Machine-learning estimates, not calculations

| compound | method | remark | work of separation [J/m²] |
|---|---|---|---|
| Fm-3m Th(100) on I4/mmm Hf3Te2(001) | surrogate r2SCAN+rVV10 | - | 1.42 |
| Pm-3m TbMg(100) on P6/mmm NbAu2(11-20) | surrogate r2SCAN+rVV10 | - | 3.43 |
| tetragonal Ir₃Si(101)/hexagonal ScB₂(101̄1) | surrogate r2SCAN+rVV10 | - | 4.43 |
| cubic TiC(100)/orthorhombic Nb₂C(100) | surrogate r2SCAN+rVV10 | - | 3.33 |
| C49 HfGe₂(001)/rhombohedral Sb(0001) | surrogate r2SCAN+rVV10 | - | 0.71 |
| Fd-3m LaNi2(110) on Fm-3m Rb2Se(110) | surrogate r2SCAN+rVV10 | this method failed a lab check: work of separation | 0.63 |
| antifluorite Ir₂P(110)/tetragonal CoPt(001) | surrogate r2SCAN+rVV10 | - | 4.52 |
| hexagonal NbSe₂(0001)/cubic GeTe(100) | surrogate r2SCAN+rVV10 | this method failed a lab check: work of separation | 0.44 |
| cubic ZnS(110)/γ-Sr₂GeSe₄(100) | surrogate r2SCAN+rVV10 | - | 0.49 |
| P63/mmc TaS2(0001) on Pm-3m CoAl(110) | surrogate r2SCAN+rVV10 | - | 1.93 |
| tetragonal AlInP₂(001) [zincblende (100)]/tetragonal AlGaAs₂(001) [zincblende (100)] | surrogate r2SCAN+rVV10 | - | 1.34 |
| Pm-3m TbHg(111) on P63/mmc Ti3Al(0001) | surrogate r2SCAN+rVV10 | - | 2.84 |
| Cmce Ba5Sb4(100) on Pm-3m PbTiO3(100) | surrogate r2SCAN+rVV10 | - | 1.22 |
| hexagonal Ti(0001)/trigonal CaZn₂P₂(0001) | surrogate r2SCAN+rVV10 | this method failed a lab check: work of separation | 2.74 |
| cubic KBr(110)/tetragonal SnO₂(100) | surrogate r2SCAN+rVV10 | - | 0.67 |
| tetragonal CoPt(001)/antiferroelectric PbZrO₃(011) | surrogate r2SCAN+rVV10 | this method failed a lab check: work of separation | 1.57 |